Surrogate-model predictions

ML-predicted r²SCAN+rVV10 run on I-4 Ti3Ge(110) on Pm-3m TbZn(100) finished: work of separation = 3.2 J/m²
ML-predicted r²SCAN+rVV10 run on ErAs(100) [Fm-3m] on Ge(100) [Fd-3m] (remark: this method failed a lab check: work of separation) finished: work of separation = 1.4 J/m²
ML-predicted r²SCAN+rVV10 run on Be(0001) on SrSnO3(001) (orthorhombic perovskite structure) (remark: this method failed a lab check: a work of adhesion's change between two substrates) finished: work of separation = 2.3 J/m²
ML-predicted r²SCAN+rVV10 run on Nb3B2(111) [P4/mbm] on Ru(0001) [P6_3/mmc] finished: work of separation = 5.2 J/m²
ML-predicted r²SCAN+rVV10 run on CuGaO2(01-12) [R-3m] on NdOBr(001) [P4/nmm] finished: work of separation = 0.4 J/m²
ML-predicted r²SCAN+rVV10 run on Mg(10-10) [P6_3/mmc] on LaMg(110) [Pm-3m] finished: work of separation = 1.5 J/m²
ML-predicted r²SCAN+rVV10 run on Ta2Ni(110) [I4/mcm] on PtO2(100) [Pnnm] (remark: this method failed a lab check: work of separation) finished: work of separation = 6.3 J/m²
ML-predicted r²SCAN+rVV10 run on TmAu(100) [Pm-3m] on SrGa4(103) [I4/mmm] finished: work of separation = 2.2 J/m²
ML-predicted r²SCAN+rVV10 run on ZrH2(101) [I4/mmm] on HfSi2(001) [Cmcm] finished: work of separation = 2.2 J/m²
ML-predicted r²SCAN+rVV10 run on Zn(0001) [P6_3/mmc] on IrGe(011) [Pnma] finished: work of separation = 1.9 J/m²
ML-predicted r²SCAN+rVV10 run on CuAl2(110) [I4/mcm] on CaSe(100) [Fm-3m] (remark: this method failed a lab check: work of separation) finished: work of separation = 0.8 J/m²
ML-predicted r²SCAN+rVV10 run on Ni2B(101) [I4/mcm] on HfN(100) [Fm-3m] finished: work of separation = 3.6 J/m²